ML estimates for possibly hypothetical materials (not calculations)

crystal & theory & remark & electron barrier height [eV] \\
\hline
NbIr3 (110) (Pm-3m) contact on MgSiN2 (010) (Pna2_1) & ML-r2SCAN+rVV10 with HSE06 band edges & this method failed a lab check & 3.03 \\